Values estimated by a neural network for materials that may not exist (not simulated directly).

With ML-r2SCAN with HSE06 band edges, we obtain for magnesium at the gallium position (MgGa) in orthorhombic AlGaO₃ [Pna2₁] (at the chemical potential limit most favorable to the defect) (remark: further charges may be stable) a defect formation energy at mid-gap of 0.48 eV. With ML-r2SCAN, we obtain for monoclinic NbTiZn₃N₅(101) [P2₁] an E_vac − E_VBM of 5.31 eV.